These calculated values have been blurred a little, so none is exact

C-type Y2O3, complex formed by Ge incorporated on the Y sublattice and an O vacancy by approximate hybrid DFT (HSE06) => (2−/3−) thermodynamic transition level above the valence band edge 4.79 eV
alpha-quartz GeO2 (space group P3121), P on Ge's site next to a vacancy of O by approximate hybrid DFT (HSE06) (remark: P_Ge–v_O(+3) has rearranged away from the named sites; P_Ge–v_O(+3) may not be converged) => (3+/1+) thermodynamic transition level above the valence band edge 2.46 eV